Estimated by a model fitted to DFT

- Im-3m Ir3Ge7(110) on P6/mmm NbB2(10-11): ML-estimated r2SCAN+rVV10 work of separation 2.37 J/m²
- Tl(0001)/CaF2(111): ML-estimated r2SCAN+rVV10 (remark: this method failed a lab check: a work of adhesion's change between two substrates) work of separation 0.34 J/m²
- cubic LaMg(110) deposited on hexagonal Nb4AlC3(0001): ML-estimated r2SCAN+rVV10 work of separation 2.79 J/m²
- orthorhombic Pt3Ge2(001) deposited on orthorhombic Y4C5(010): ML-estimated r2SCAN+rVV10 work of separation 2.26 J/m²
- orthorhombic Pd3S(001) deposited on rhombohedral KPrO2(0001): ML-estimated r2SCAN+rVV10 (remark: this method failed a lab check: work of separation) work of separation 0.73 J/m²
- trigonal SiTe2(10-10) deposited on body-centered tetragonal In(101): ML-estimated r2SCAN+rVV10 work of separation 0.28 J/m²
- tetragonal TiAl(001) deposited on cubic SnF3(100): ML-estimated r2SCAN+rVV10 (remark: this method failed a lab check: work of separation) work of separation 3.26 J/m²
- cubic ZrB12(111) deposited on cubic Pd13Te3(111): ML-estimated r2SCAN+rVV10 work of separation 3.41 J/m²
- Pm-3m LaSn3(100) on Pm-3m YAg(110): ML-estimated r2SCAN+rVV10 work of separation 2.03 J/m²
- cubic LaRh2(110) deposited on orthorhombic NiGe(101): ML-estimated r2SCAN+rVV10 work of separation 3.48 J/m²
- Zr(0001)/LiNbO3(11−20): ML-estimated r2SCAN+rVV10 (remark: this method failed a lab check: a work of adhesion's change between two substrates) work of separation 2.89 J/m²
- In(101) on NaTaO3(120) (orthorhombic perovskite structure): ML-estimated r2SCAN+rVV10 (remark: this method failed a lab check: a work of adhesion's change between two substrates) work of separation 0.45 J/m²
- Pm-3m TmTl(111) on Fm-3m LiBr(100): ML-estimated r2SCAN+rVV10 (remark: this method failed a lab check: work of separation) work of separation 0.57 J/m²
- Al(001)/rutile-structured SiO2(100): ML-estimated r2SCAN+rVV10 (remark: this method failed a lab check: a work of adhesion's change between two substrates) work of separation 0.36 J/m²
- cubic LaMg2(110) deposited on β-Ta2N(10-10): ML-estimated r2SCAN+rVV10 work of separation 2.86 J/m²
- hexagonal AlN(11-20) deposited on orthorhombic CrSBr(001): ML-estimated r2SCAN+rVV10 work of separation 0.26 J/m²
- R-3m LiPb(10-11) on P4mm BaTiO3(100): ML-estimated r2SCAN+rVV10 (remark: this method failed a lab check: work of separation) work of separation 1.65 J/m²
- Ir(001)/BaO-terminated BaSnO3(001): ML-estimated r2SCAN+rVV10 (remark: this method failed a lab check: a work of adhesion's change between two substrates) work of separation 1.02 J/m²
- hexagonal Sr(10-11) deposited on hexagonal Ti(10-11): ML-estimated r2SCAN+rVV10 work of separation 1.65 J/m²
- cubic TiN(100) deposited on hexagonal Mg(10-11): ML-estimated r2SCAN+rVV10 work of separation 1.59 J/m²
- rock-salt TbAs(100) deposited on orthorhombic PdSi(011): ML-estimated r2SCAN+rVV10 work of separation 1.43 J/m²
- rhombohedral Zr3O(0001) deposited on trigonal HfS2(0001): ML-estimated r2SCAN+rVV10 (remark: this method failed a lab check: work of separation) work of separation 2.07 J/m²
- paraelectric BaAl2O4(0001) deposited on M-LiTa3O8(010): ML-estimated r2SCAN+rVV10 work of separation 1.73 J/m²
- Pnma Ir2Si(001) on Pn-3m SiC2N4(110): ML-estimated r2SCAN+rVV10 (remark: this method failed a lab check: work of separation) work of separation 0.66 J/m²